Surrogate-model predictions

ML-predicted r2SCAN+rVV10 predicts that tetragonal CoPt(001)/cubic TbHg(111) has a work of separation (WoS) of 3.89 J m-2.
ML-predicted r2SCAN+rVV10 gives CuPd(110) on TaN(001) (rock salt structure) (remark: this method has passed no lab check, and failed one on pairs that react) an interfacial cleavage energy of 3.03 J m-2.
ML-predicted r2SCAN+rVV10 predicts that hexagonal Hf₅Al₃N(0001)/tetragonal Fe₂B(101) has a work of separation (WoS) of 4.04 J m-2.
ML-predicted r2SCAN+rVV10 predicts that I4/mcm Ta2Ni(110) on C2/m NbAs2(10-1) has a work of separation (WoS) of 3.63 J m-2.
ML-predicted r2SCAN+rVV10 predicts that Cmcm Nb2B3(010) on P-421c Pd4S(001) has a work of separation (WoS) of 4.74 J m-2.
ML-predicted r2SCAN+rVV10 gives P4/mmm TiAl(101) on Fm-3m HoAs(100) a work of separation (WoS) of 1.79 J m-2.
ML-predicted r2SCAN+rVV10 predicts that hexagonal Cd(101̄0)/orthorhombic NiSi(011) has a work of separation (WoS) of 1.86 J m-2.
ML-predicted r2SCAN+rVV10 predicts that orthorhombic PdSi(101)/trigonal CaMg₂Sb₂(0001) (remark: this method failed a lab check: work of separation) has a work of separation (WoS) of 1.49 J m-2.
ML-predicted r2SCAN+rVV10 predicts that tetragonal Y₂BiO₂(001)/tetragonal CuBSe₂(101) (remark: this method failed a lab check: work of separation) has a work of separation (WoS) of 1.93 J m-2.
ML-predicted r2SCAN+rVV10 predicts that cubic TiW(111) [bcc (111)]/hexagonal Zr(101̄1) has a work of separation (WoS) of 4.24 J m-2.
ML-predicted r2SCAN+rVV10 predicts that P-62m TaN(11-20) on Pm-3m NbRh3(100) has a work of separation (WoS) of 3.7 J m-2.
ML-predicted r2SCAN+rVV10 gives Fm-3m PrH2(110) on P42/mnm MnF2(110) (remark: this method failed a lab check: work of separation) a work of separation (WoS) of 1.42 J m-2.
ML-predicted r2SCAN+rVV10 predicts that R-3 Ba2BiSbO6(01-12) on P4/nmm LaOCl(001) has a work of separation (WoS) of 0.32 J m-2.
ML-predicted r2SCAN+rVV10 gives the La(001)/NbN(001) (rock salt structure) interface (remark: this method has passed no lab check, and failed one on pairs that react) an interfacial cleavage energy of 1.98 J m-2.
ML-predicted r2SCAN+rVV10 predicts that the Mo(110)/Sr-ended SrVO₃(001) (cubic perovskite structure) interface (remark: this method has passed no lab check, and failed one on pairs that react) has an interfacial cleavage energy of 1.19 J m-2.
ML-predicted r2SCAN+rVV10 predicts that hexagonal CrSb(101̄0)/cubic LaRu₂(100) has a work of separation (WoS) of 2.85 J m-2.
ML-predicted r2SCAN+rVV10 gives the Ca(001)/Si₂N₂O(110) (sinoite structure) interface (remark: this method failed its lab check) an interfacial cleavage energy of 2.36 J m-2.
ML-predicted r2SCAN+rVV10 gives the Cu(001)/GeO₂(0001) (quartz structure) interface (remark: this method failed a lab check: a work of adhesion's change between two substrates) an interfacial cleavage energy of 0.53 J m-2.
ML-predicted r2SCAN+rVV10 predicts that rhombohedral B₁₃C₂(011̄2)/chalcopyrite CuBS₂(103) (remark: this method failed a lab check: work of separation) has a work of separation (WoS) of 2.04 J m-2.
ML-predicted r2SCAN+rVV10 gives cubic Li₃Sb(110)/cubic AlP(110) a work of separation (WoS) of 0.92 J m-2.
ML-predicted r2SCAN+rVV10 gives pyrite-type PdSb₂(100)/cubic FeRh(100) a work of separation (WoS) of 2.73 J m-2.
ML-predicted r2SCAN+rVV10 predicts that I-42d SiO2(100) on Fm-3m SrCl2(110) has a work of separation (WoS) of 1.66 J m-2.
ML-predicted r2SCAN+rVV10 gives cubic LaRu₂(100)/orthorhombic Ru₂Si(100) a work of separation (WoS) of 4.53 J m-2.
ML-predicted r2SCAN+rVV10 gives P6/mmm YSi2(11-20) on Fm-3m Na2S(111) (remark: this method failed a lab check: work of separation) a work of separation (WoS) of 0.45 J m-2.